## Zr3Os gate electrode on amorphous SiO2
ML-DFT (r2SCAN) results
remark: a learned potential made the glass
unrelaxed work of separation: 2.77 J m-2

## Sr3Ti2Ga2Sn2Pd2 [Cmcm]
ML-DFT (r2SCAN) results
free-carrier plasma frequency: 1.76 eV

## bismuth aluminum tantalum oxide glass (Al/(Bi+Al+Ta) = 0.37, Ta/(Bi+Al+Ta) = 0.24)
ML-r2SCAN with HSE06's shift results
remark: a learned potential made the glass; this method failed a lab check
estimated band gap energy by the Tauc method: 3.97 eV

## B2 TmTl (100)/orthorhombic Sr2Ta2O7 (010)
ML-r2SCAN+rVV10 with HSE06 band edges results
remark: this method failed a lab check; 4f levels left out
E_c − E_F at the interface: -0.06 eV

## Mg2AgGa3 [Cmcm]
ML-DFT (r2SCAN) results
enthalpy of formation: -0.09 eV atom⁻¹

## amorphous Zr45Al37Hf18 oxide
ML-r2SCAN+rVV10 results
remark: a learned potential made the glass
Young's modulus of elasticity: 147 GPa

## Fm-3m Cu(100) on F-43m AlSb(100)
ML-r2SCAN+rVV10 with HSE06 band edges results
remark: this method failed a lab check
E_c − E_F at the interface: 1.12 eV

## silicon boron zirconium oxide glass (B/(Si+B+Zr) = 0.29, Zr/(Si+B+Zr) = 0.08)
ML-r2SCAN with HSE06's shift results
remark: a learned potential made the glass; this method failed a lab check
estimated band gap energy by the Tauc method: 6.35 eV

## SnPt2S5 [P2/m]
ML-r2SCAN+rVV10 results
m_e*: 0.58 m_e

## CaCe2Se2F4 [I4/mmm], F–Ce antisite pair, charge: 0
ML-DFT (r2SCAN) results
energy cost of swapping two nearby atoms: 5.52 eV

## LiAg2Ga(11-22) surface [P6_3/mmc]
ML-RPBE results
energy of adsorption of CO (GGA-RPBE): -0.27 eV

## P-Ti3AlC (100)/tetragonal CdZnTe2 (001) [zincblende (100)]
ML-r2SCAN+rVV10 with HSE06 band edges results
remark: this method failed a lab check
E_c − E_F at the interface: 0.51 eV